Predictions of a model fitted to DFT for real and hypothetical materials (not calculations)

ML-DFT-r2SCAN run on HfW2–6H-SiC(000-1) interface finished: interfacial energy σ = 0.67 J/m²
ML-r2SCAN with HSE06 band edges run on Sr2LaTaO6 [P21/c], Y on Sr's site (remark: further charges may be stable) finished: (+/0) thermodynamic transition level above the valence band edge = 4.93 eV
ML-DFT-r2SCAN run on ZnAl2GeAs4 [I-42m], temp. 300 K finished: isotopically pure lattice thermal conductivity = 31.2 W m-1 K-1
ML-DFT-r2SCAN run on Mg2Sn9O13 [C2/m] finished: modulus of rigidity = 29.9 GPa
ML-DFT-r2SCAN run on NiRu3 [Pm-3m] finished: unscreened plasma frequency = 6.66 eV
ML-r2SCAN with HSE06 band edges run on ordered AgSn0.5Ge0.5S2 [Pmn21], F replacing S (FS), in the growth regime where the defect forms most readily (remark: further charges may be stable) finished: defect formation energy at mid-gap = 1.00 eV
ML-r2SCAN+rVV10 with HSE06 band edges run on tetragonal TiAl3(101)/monoclinic Ga2O3(100) Schottky contact (remark: this method failed a lab check) finished: Schottky barrier Φ_n = 0.05 eV
ML-DFT-r2SCAN run on Hf2MoMg [P4/nmm] finished: formation energy per atom = -0.04 eV atom⁻¹